| formula | theory | remark | result |
|---|---|---|---|
| a-SiTaON (17.4 at.% Si, 14.8 at.% Ta, 59.6 at.% O and 8.1 at.% N) | ML-r2SCAN | a learned potential made the glass | estimated electronic band gap taking tail states into account 2.99 eV |
| a-Ga–Ge–Te–S (13 at.% Ga, 49 at.% Ge, 15 at.% Te and 23 at.% S) | ML-HSE06 | a learned potential made the glass | estimated electronic band gap ignoring tail states 1.62 eV |
| a-TeYAlON (30.5 at.% Te, 5.8 at.% Y, 2.3 at.% Al, 38.1 at.% O and 23.3 at.% N) | ML-HSE06 | a learned potential made the glass | estimated electronic band gap taking tail states into account 2.67 eV |
| a-SiSrTiON (20.5 at.% Si, 17.6 at.% Sr, 3.8 at.% Ti, 42.5 at.% O and 15.7 at.% N) | ML-HSE06 | a learned potential made the glass | estimated electronic band gap taking tail states into account 3.65 eV |